Surrogate-model predictions

surrogate r2SCAN+rVV10 run on Fdd2 PdF4 (010)/Fm-3m Cs2GeF6 (111) junction finished: work of separation W_sep = 0.31 J m-2